Ag₂CdSiTe₄ (#176) / ML-DFT (r2SCAN) / spin-orbit-corrected formation energy per atom -0.19 eV per atom
ordered LiLaTe₀.₅S₁.₅ (#5) / ML-DFT (r2SCAN) / energy offset of the second conduction band from the first 0.66 eV
MgHf₃Ni₈ (#160) / ML-DFT (r2SCAN) / CIELAB lightness L* 82.4
La2Sc3ZnGe4 (P-4m2) / ML-DFT (r2SCAN) / mean imaginary part of the interband dielectric function from 800 to 2500 nm 24.3